Task: estimate the ML-r2SCAN+rVV10 with HSE06 band edges result for Ni(100)/PtTe2 monolayer (remark: this method failed a lab check).
Answer: φ_Bn 0.99 eV

Task: estimate the ML-r2SCAN+rVV10 with HSE06 band edges result for Mo(100)/MoTe2 monolayer (remark: this method failed a lab check).
Answer: φ_Bn 0.68 eV

Task: estimate the ML-r2SCAN+rVV10 with HSE06 band edges result for TaN(110)/HfSe2 monolayer (remark: this method failed a lab check).
Answer: φ_Bn 0.14 eV

Q: What does ML-r2SCAN+rVV10 with HSE06 band edges give for monolayer MoSSe (Se side down) on NbN(100) (remark: this method failed a lab check)?
A: The φ_Bn is 0.35 eV.

Task: estimate the ML-r2SCAN+rVV10 with HSE06 band edges result for monolayer SnSe on Nb2CS2 (remark: this method failed a lab check).
Answer: φ_Bn 1.57 eV

Q: What does ML-r2SCAN+rVV10 with HSE06 band edges give for Cr(110)/PdS2 monolayer (remark: this method failed a lab check)?
A: The φ_Bn is 1.13 eV.

Q: What does ML-r2SCAN+rVV10 with HSE06 band edges give for monolayer Sb2Te3 on RuAl(110) (remark: this method failed a lab check)?
A: The φ_Bn is -0.14 eV.

Task: estimate the ML-r2SCAN+rVV10 with HSE06 band edges result for monolayer ZrS3 on ZrSiTe (remark: this method failed a lab check).
Answer: φ_Bn 0.29 eV

Task: estimate the ML-r2SCAN+rVV10 with HSE06 band edges result for As(01-12)/PdS2 monolayer (remark: this method failed a lab check).
Answer: φ_Bn 0.58 eV

Task: estimate the ML-r2SCAN+rVV10 with HSE06 band edges result for graphite/MoSi2N4 monolayer (remark: this method failed a lab check).
Answer: φ_Bn 0.98 eV

Q: What does ML-r2SCAN+rVV10 with HSE06 band edges give for VS2/SnSe monolayer (remark: this method failed a lab check)?
A: The φ_Bn is 1.51 eV.

Task: estimate the ML-r2SCAN+rVV10 with HSE06 band edges result for monolayer α-In2Se3 (octahedral In down) on PtTe2 (remark: this method failed a lab check).
Answer: φ_Bn -0.41 eV

Task: estimate the ML-r2SCAN+rVV10 with HSE06 band edges result for PtTe2/WS2 monolayer (remark: this method failed a lab check).
Answer: φ_Bn 0.61 eV

Q: What does ML-r2SCAN+rVV10 with HSE06 band edges give for monolayer TiS3 on Cr(110) (remark: this method failed a lab check)?
A: The φ_Bn is -0.05 eV.

Q: What does ML-r2SCAN+rVV10 with HSE06 band edges give for Pd(110)/MoS2 monolayer (remark: this method failed a lab check)?
A: The φ_Bn is 0.91 eV.

Q: What does ML-r2SCAN+rVV10 with HSE06 band edges give for Cu(100)/InSe monolayer (remark: this method failed a lab check)?
A: The φ_Bn is 0.23 eV.

Q: What does ML-r2SCAN+rVV10 with HSE06 band edges give for Ti2CCl2/GaS monolayer (remark: this method failed a lab check)?
A: The φ_Bn is 1.10 eV.

Task: estimate the ML-r2SCAN+rVV10 with HSE06 band edges result for Ni(100)/WSi2N4 monolayer (remark: this method failed a lab check).
Answer: φ_Bn 0.42 eV

Q: What does ML-r2SCAN+rVV10 with HSE06 band edges give for Zn(10-10)/MoS2 monolayer (remark: this method failed a lab check)?
A: The φ_Bn is 0.47 eV.

Task: estimate the ML-r2SCAN+rVV10 with HSE06 band edges result for monolayer GaS on Fe(110) (remark: this method failed a lab check).
Answer: φ_Bn 0.74 eV

Q: What does ML-r2SCAN+rVV10 with HSE06 band edges give for Cu(110)/PtS2 monolayer (remark: this method failed a lab check)?
A: The φ_Bn is 0.99 eV.

Task: estimate the ML-r2SCAN+rVV10 with HSE06 band edges result for HfSiS/PtSe2 monolayer (remark: this method failed a lab check).
Answer: φ_Bn 0.76 eV

Task: estimate the ML-r2SCAN+rVV10 with HSE06 band edges result for Nb(110)/BiOCl monolayer (remark: this method failed a lab check).
Answer: φ_Bn -0.45 eV

Task: estimate the ML-r2SCAN+rVV10 with HSE06 band edges result for monolayer h-BN on Bi(01-12) (remark: this method failed a lab check).
Answer: φ_Bn 2.90 eV